Surrogate-model predictions

| formula | method | remark | result |
|---|---|---|---|
| film of SrMg2Sb2(0001) on V2MoO8(010) | ML-predicted r²SCAN+rVV10 | - | work of interfacial separation 1.4 J/m2 |
| film of LaOF(100) on Na3AgO2(110) | ML-predicted r²SCAN+rVV10 | - | work of interfacial separation 1.3 J/m2 |
| film of K2SiF6(111) on MgBr2(0001) | ML-predicted r²SCAN+rVV10 | - | work of interfacial separation 0.2 J/m2 |
| film of TaAs(001) on Fe2B(001) | ML-predicted r²SCAN+rVV10 | - | work of interfacial separation 3.8 J/m2 |
| Fm-3m ThP(100) on P21/c MoO2(010) | ML-predicted r²SCAN+rVV10 | - | work of interfacial separation 1.8 J/m2 |
| film of Ni3Ge(110) on ZnTe(110) | ML-predicted r²SCAN+rVV10 | this method failed a lab check: work of separation | work of interfacial separation 2.2 J/m2 |
| film of Ni3C(01-12) on Ag2SO4(001) | ML-predicted r²SCAN+rVV10 | this method failed a lab check: work of separation | work of interfacial separation 1.7 J/m2 |
| film of CaMgC2O6(10-14) on GeSe(100) | ML-predicted r²SCAN+rVV10 | - | work of interfacial separation 0.4 J/m2 |
| film of HoRh(110) on As2S3(010) | ML-predicted r²SCAN+rVV10 | this method failed a lab check: work of separation | work of interfacial separation 2.2 J/m2 |
| film of ScRh3(100) on Zr2InN(0001) | ML-predicted r²SCAN+rVV10 | - | work of interfacial separation 5.9 J/m2 |
| Y(0001) on TiSi2(010) (C49 structure) | ML-predicted r²SCAN+rVV10 | this method has passed no lab check, and failed one on pairs that react | work of separation (WoS) 3 J/m2 |
| film of Ni3P(110) on NdSb(100) | ML-predicted r²SCAN+rVV10 | - | work of interfacial separation 1.8 J/m2 |
| P4132 Mo3Al2C(100) on Cmc21 WP2(010) | ML-predicted r²SCAN+rVV10 | - | work of interfacial separation 3 J/m2 |
| film of CaCl2(010) on AgGaS2(101) | ML-predicted r²SCAN+rVV10 | - | work of interfacial separation 0.6 J/m2 |
| film of Ag5SbS4(110) on BaGeO3(001) | ML-predicted r²SCAN+rVV10 | - | work of interfacial separation 0.4 J/m2 |
| film of SrHg(100) on V3B2(100) | ML-predicted r²SCAN+rVV10 | - | work of interfacial separation 2.3 J/m2 |
| I-4 Zr3Te(110) on Fm-3m Pt(110) | ML-predicted r²SCAN+rVV10 | - | work of interfacial separation 6.5 J/m2 |
| film of ZrGe2(001) on LuS(100) | ML-predicted r²SCAN+rVV10 | - | work of interfacial separation 1.8 J/m2 |
| Pna21 ZnCl2(010) on F-43m BP(110) | ML-predicted r²SCAN+rVV10 | - | work of interfacial separation 0.6 J/m2 |
| Pnma NiGe(001) on Fm-3m TaN(100) | ML-predicted r²SCAN+rVV10 | - | work of interfacial separation 1.9 J/m2 |
| film of ScNi2(111) on RbYS2(0001) | ML-predicted r²SCAN+rVV10 | this method failed a lab check: work of separation | work of interfacial separation 0.3 J/m2 |
| Rh(111) deposited on YB6(111) (calcium hexaboride structure) | ML-predicted r²SCAN+rVV10 | this method has passed no lab check, and failed one on pairs that react | work of separation (WoS) 3.7 J/m2 |
| P6/mmm YbSi2(10-11) on R-3m Sb2Te3(0001) | ML-predicted r²SCAN+rVV10 | this method failed a lab check: work of separation | work of interfacial separation 0.6 J/m2 |
| film of TiSi2(010) [Cmcm] on Rb2PtCl6(111) | ML-predicted r²SCAN+rVV10 | this method failed a lab check: work of separation | work of interfacial separation 1.4 J/m2 |
| R-3m Sb2Te3(0001) on Fm-3m SrSe(100) | ML-predicted r²SCAN+rVV10 | - | work of interfacial separation 0.3 J/m2 |
| film of TaAs(001) on YGe3(001) | ML-predicted r²SCAN+rVV10 | - | work of interfacial separation 3.3 J/m2 |
| film of LaGaO3(100) on VFeSb(110) | ML-predicted r²SCAN+rVV10 | - | work of interfacial separation 2.2 J/m2 |
| Zr(0001) deposited on Ga2O3(010) (β-gallia structure) | ML-predicted r²SCAN+rVV10 | this method failed a lab check: a work of adhesion's change between two substrates | work of separation (WoS) 4.2 J/m2 |
| film of ZrNi3(0001) on NdCd(100) | ML-predicted r²SCAN+rVV10 | - | work of interfacial separation 3.1 J/m2 |
| film of CrO2(100) on GeSb2Te4(0001) | ML-predicted r²SCAN+rVV10 | this method failed a lab check: work of separation | work of interfacial separation 0.6 J/m2 |
| film of Ti2O(10-10) on NiSi2(111) | ML-predicted r²SCAN+rVV10 | - | work of interfacial separation 3.9 J/m2 |
| film of LaRh2(100) on PaIr3(100) | ML-predicted r²SCAN+rVV10 | - | work of interfacial separation 3.9 J/m2 |